Estimates for ideal, clean interfaces

cubic PaN(100)/tetragonal Ba₂ZnN₂(110) stack | ML-predicted r2SCAN+rVV10 (remark: this method failed a lab check: work of separation) | work of separation: 2.7 J/m²
Cmcm ZrSi2(001) on Pnma Ir3Si4(100) | ML-predicted r2SCAN+rVV10 | work of separation: 2.9 J/m²
Pm-3m HoRh(100) on Fddd TiSi2(111) | ML-predicted r2SCAN+rVV10 | work of separation: 4.2 J/m²
cubic TbHg(111)/hexagonal Mg(101̄0) stack | ML-predicted r2SCAN+rVV10 | work of separation: 1.7 J/m²